Estimated by a model fitted to DFT

orthorhombic YGe(111)/trigonal SrZn₂P₂(0001) junction / ML-r2SCAN+rVV10 (remark: this method failed a lab check: work of separation) / work of separation: 1.38 J/m²
Fd-3m HfW2(110) on P42/mnm MgF2(110) / ML-r2SCAN+rVV10 (remark: this method failed a lab check: work of separation) / work of separation: 0.96 J/m²
P4/mbm Mo3B2(201) on Fm-3m PbSe(110) / ML-r2SCAN+rVV10 (remark: this method failed a lab check: work of separation) / work of separation: 2.16 J/m²
orthorhombic Sr₃As₄(110)/monoclinic GaTe(201̄) junction / ML-r2SCAN+rVV10 / work of separation: 0.35 J/m²
L12 NbRh₃(100)/fcc Ni(111) junction / ML-r2SCAN+rVV10 / work of separation: 5 J/m²
orthorhombic RbO(011)/cubic CsAu(110) junction / ML-r2SCAN+rVV10 / work of separation: 0.25 J/m²
P42/mnm MnF2(100) on P3221 SiO2(10-11) / ML-r2SCAN+rVV10 / work of separation: 1.76 J/m²
tetragonal Mo₃B₂(110)/orthorhombic CaCl₂(110) junction / ML-r2SCAN+rVV10 (remark: this method failed a lab check: work of separation) / work of separation: 0.72 J/m²
AlB2-type YbSi₂(112̄1)/D03 Fe₃Si(110) junction / ML-r2SCAN+rVV10 / work of separation: 2.77 J/m²
monoclinic NbSe₃(001)/antifluorite Mg₂Si(110) junction / ML-r2SCAN+rVV10 (remark: this method failed a lab check: work of separation) / work of separation: 0.85 J/m²
Pnnm PtGe2(010) on Pnma Cr3C2(001) / ML-r2SCAN+rVV10 / work of separation: 3.11 J/m²
cubic DyH₂(111)/hexagonal K₃P(0001) junction / ML-r2SCAN+rVV10 (remark: this method failed a lab check: work of separation) / work of separation: 0.39 J/m²